Learned estimates of DFT results for real and hypothetical materials (not simulated directly):

ML-r²SCAN+rVV10 run on La7SiS2I3Br3 in I-4m2, #119, (110) face finished: work function Φ = 2.7 eV
ML-r²SCAN run on Ti2OsGe in P4/mmm, #123 finished: shear elastic modulus = 78 GPa
ML-r²SCAN run on YAg2Zn10 in Fmmm, #69 finished: plasma energy = 5.5 eV
ML-r²SCAN with HSE06 band edges run on CaLaAgSe2S in Pnma, #62, La on the Ag site, under the most favorable growth conditions for the defect (remark: further charges may be stable) finished: defect formation energy E^f for a mid-gap Fermi level = 3.4 eV
ML-r²SCAN run on amorphous SiO2/HfO2 with an oxide layer of 75% P and 25% Sr (remark: a learned potential made the glass; this method failed a lab check; the HfO2 is largely crystalline) finished: ΔV_th = -0.62 V
ML-r²SCAN run on Gd20S19 in I4/m, #87, (120) face finished: work function Φ = 2.4 eV
ML-LDA run on ZrIr7N16 in P1, #1 finished: shear elastic modulus = 194 GPa
ML-r²SCAN with HSE06 band edges run on VNi2P3O12 in P21/c, #14, F-on-O substitution, under the most favorable growth conditions for the defect (remark: further charges may be stable) finished: defect formation energy E^f for a mid-gap Fermi level = -0.2 eV